Estimates for ideal, clean interfaces

compound & method & work of separation [J/m²] \\
\hline
R-3m Bi(0001) on P-6m2 ZrTe(10-11) & surrogate r2SCAN+rVV10 & 1.14 \\